Surrogate-model predictions for real and hypothetical materials (not calculations):

Calculations on the interface of In0.5625Ga0.4375As0.0625Sb0.9375 with AlSb on InP(001) with ML-HSE06+SOC (remark: this method failed a lab check) yield a conduction band offset (AlSb relative to In0.5625Ga0.4375As0.0625Sb0.9375) of 0.3 eV.